Estimated by a model fitted to DFT

ML-predicted r2SCAN+rVV10 gives a NiAl(110) coating on B-type pentoxide-type Ta₂O₅(100) (remark: this method failed a lab check: a work of adhesion's change between two substrates) a work of separation of 0.84 J/m².

ML-predicted r2SCAN+rVV10 predicts that P41212 Ti5Si4(001) on R-3c Ni3C(10-14) has a work of separation of 4.82 J/m².